Properties predicted by machine learning (not simulated directly)

compound  symmetry  case  method  remark  result
Ba₆YLuSc₄O₁₆  P2₁, monoclinic  -  ML-r²SCAN+rVV10  -  formation energy per atom -3.43 eV per atom
Y₄Ho₁₂AsP₁₂  P321, trigonal  -  ML-r2SCAN meta-GGA  -  modulus of rigidity (G) 60 GPa
Sr2NdCu2NbO8  Pm  -  ML-r2SCAN meta-GGA  -  hole effective mass 0.74 m0
Ag₃Ra₂In₃Te₈  P4̄, tetragonal  -  ML-r2SCAN meta-GGA  -  r2SCAN-BTE orientationally averaged lattice thermal conductivity at 300 K in the isotopically pure limit 0.46 W/(m·K)
Pnma SrY₂O₄(001) on top of Fm3̄m CaS(100)  -  -  ML-r²SCAN+rVV10  this method failed a lab check  separation work 0.84 J/m2
a-Ga₂₃Sb₁₀Ge₆₇  -  -  ML-r²SCAN+D3  a learned potential made the glass  energy of formation per atom -0.18 eV per atom
AlSe  Pnnm  (010) surface, from the bulk band edges  ML-HSE06 hybrid DFT  -  E_vac − E_VBM 6.33 eV
Pm3̄m CsHgF₃(100) on a F4̄3m ZnTe(111)B substrate  -  -  ML-r²SCAN+rVV10 with HSE06 band edges  -  E_v(CsHgF₃) - E_v(ZnTe) -1.71 eV
(103)-oriented Be(NO₃)F surface  I2₁2₁2₁, orthorhombic  from the bulk band edges  ML-HSE06 hybrid DFT  -  E_vac − E_VBM 10.07 eV
two-layer Bi₂TeSe₂  -  -  ML-r²SCAN+rVV10  this method failed a lab check  interfacial work of separation 0.291 J/m2
CaNi₃In₂  P6/mmm, hexagonal  -  ML-r2SCAN meta-GGA  -  K_0 98 GPa
YNi2Ir2PdRuPt  R3m  -  ML-r2SCAN meta-GGA  -  Drude plasma energy ħΩ_p 3.89 eV
MgRu₂Ir₉  P4/mmm, tetragonal  -  ML-r2SCAN meta-GGA  -  Drude plasma energy ħΩ_p 5.47 eV
kieserite (MgSO₄·H₂O)  -  (111̄) slab, from the bulk band edges  ML-r2SCAN meta-GGA  -  E_vac − E_VBM 8.22 eV
GaAs₀.₈₇₅Sb₀.₁₂₅/In₀.₅Al₀.₅As₀.₇₅P₀.₂₅ heterojunction, strained to In₀.₃₇₅Al₀.₆₂₅As (001)  -  -  ML-HSE06 + spin-orbit coupling  this method failed a lab check  E_v(GaAs₀.₈₇₅Sb₀.₁₂₅) - E_v(In₀.₅Al₀.₅As₀.₇₅P₀.₂₅) 0.58 eV
BiCuS2  Pnma  (112) surface, from the bulk band edges  ML-r²SCAN+rVV10  -  E_vac − E_VBM 4.98 eV
ScCo6Nb6  P4/mmm  -  ML-r2SCAN meta-GGA  -  modulus of rigidity (G) 65 GPa
Pmn21 AgCd2GaS4(010) on R-3m RbErO2(0001)  -  -  ML-r²SCAN+rVV10 with HSE06 band edges  4f levels left out  E_v(AgCd₂GaS₄) - E_v(RbErO₂) -1.77 eV
Na₂Lu₂B₂TeO₁₀  P2₁/c, monoclinic  -  ML-r2SCAN meta-GGA  -  modulus of rigidity (G) 52 GPa
KNaTe  Pnma, orthorhombic  Mg-for-Na substitution (Mg_Na)  ML-DD-RSH-CAM  further charges may be stable  (0/1+) defect level above the top of the valence band 3.69 eV
Y2ZrC2  P-3m1  -  ML-r²SCAN+rVV10  -  modulus of rigidity (G) 44.6 GPa
CsErMgTe3  Cmcm  -  ML-r2SCAN meta-GGA  -  hole effective mass 0.57 m0
RhAgAu2  I4/mmm  -  ML-r2SCAN meta-GGA  -  Drude plasma energy ħΩ_p 4.67 eV
Pd2Au3Bi4  C2/m  (100) surface  ML-BEEF-vdW, on RPBE's structures  -  energy of adsorption E_ad of hydrogen at the BEEF-vdW level 0.36 eV